Estimates, from a fitted model

For each compound: ML-estimated thermal conductivity [W/(m K)]; ML-estimated formation enthalpy [eV/atom]
K0.95Na0.05F = 4.1, -2.9
Zn2Si = 9, -0.06
VNiSb = 5.1, -0.26
NdAlSe3 = 0.9, -1.6
ZrIn3As5 = 4.9, -0.47
Ba2CuFeSeO3 = 2.6, -2.1
Mg2Ge0.3Si0.7 = 4.0, -0.28
Ga1.6Sb0.4Te0.15 = 9, -0.12
Li3VSe4 = 2.1, -1.0
Y2Te0.8Se3.2O11 = 1.3, -1.9
Mg2Ge0.91Si0.09 = 4.3, -0.35
SrFBaBiS3 = 0.78, -2.0
Sr3BAsO3 (P63/mmc, hexagonal) = 2.5, -2.6
ScAgTe2 = 1.0, -0.9
LiErS2 = 3.0, -2.1
GaOCl = 6.4, -1.9
SrCaGd6C2O15 = 1.4, -3.3
RbLi8In3P6 = 2.9, -0.69
BaGeN2 (Pna21, orthorhombic) = 5.7, -0.74
CeBiSSeO = 0.8, -1.9
Zr2Ho2O7 = 1.9, -3.8
BaCdPbO4 = 2.0, -1.8
TiRhSn = 4.4, -0.67
KLu2I7 = 0.62, -1.6
MnSiP2 = 12, -0.40
LiMgPH2O5 (Pca21, orthorhombic) = 2.0, -2.3
Li2Te3WO13 = 3.8, -1.5
RbRhO2 = 5.4, -1.3
Cs2SnBrCl3 = 0.45, -1.7
Mg2Fe2O5 = 10, -2.3
Al0.98Ga0.02As (F-43m, cubic) = 40, -0.59
Pb0.93Sn0.07S = 1.4, -0.50